Estimated by a model fitted to DFT

- film of BaMg2Sb2(0001) (P-3m1) on In4Sn3O12(001) (P-1): estimated r2SCAN+rVV10 work of separation (WoS) 2.2 J/m2
- film of CuAu3(110) (Pm-3m) on FeP2(001) (Pnnm): estimated r2SCAN+rVV10 (remark: this method failed a lab check: work of separation) work of separation (WoS) 2.4 J/m2
- film of Nb4N5(001) (I4/m) on ZnP2(001) (P43212): estimated r2SCAN+rVV10 (remark: this method failed a lab check: work of separation) work of separation (WoS) 1.1 J/m2
- film of Rb3AuO(110) (Pm-3m) on RbLaSe2(10-14) (R-3m): estimated r2SCAN+rVV10 work of separation (WoS) 0.6 J/m2
- film of Pt(111) (Fm-3m) on SrSn2As2(0001) (R-3m): estimated r2SCAN+rVV10 work of separation (WoS) 2.2 J/m2
- P4/nmm ZrS(001) on Immm Rb2PtS2(011): estimated r2SCAN+rVV10 (remark: this method failed a lab check: work of separation) work of separation (WoS) 0.3 J/m2
- Fm-3m LaS(100) on P63/mmc SrCuAs(10-10): estimated r2SCAN+rVV10 (remark: this method failed a lab check: work of separation) work of separation (WoS) 1.1 J/m2
- film of NiB(111) (Cmcm) on NiAl(110) (Pm-3m): estimated r2SCAN+rVV10 work of separation (WoS) 3.4 J/m2
- film of Hf5Si3(10-10) (P63/mcm) on Cu(100) (Fm-3m): estimated r2SCAN+rVV10 work of separation (WoS) 3.7 J/m2
- film of Ni3Se2(10-11) (R32) on Si3N4(10-10) (P63/m): estimated r2SCAN+rVV10 (remark: this method failed a lab check: work of separation) work of separation (WoS) 1.5 J/m2
- film of RuB2(001) (Pmmn) on TaN(10-11) (P-6m2): estimated r2SCAN+rVV10 work of separation (WoS) 3.8 J/m2
- P63/mmc V2GaC(0001) on P21/m PbTi3O7(001): estimated r2SCAN+rVV10 (remark: this method failed a lab check: work of separation) work of separation (WoS) 3 J/m2
- R-3m RbHoO2(0001) on P42/mnm MgF2(100): estimated r2SCAN+rVV10 work of separation (WoS) 0.2 J/m2
- Pnnm In4Se3(100) on P4mm BaTiO3(100): estimated r2SCAN+rVV10 work of separation (WoS) 0.8 J/m2
- film of FeNi3(111) (Pm-3m) on Na3P(10-10) (P63/mmc): estimated r2SCAN+rVV10 (remark: this method failed a lab check: work of separation) work of separation (WoS) 1.4 J/m2
- film of CdUO4(010) (Cmmm) on AlF3(01-12) (R-3c): estimated r2SCAN+rVV10 work of separation (WoS) 0.7 J/m2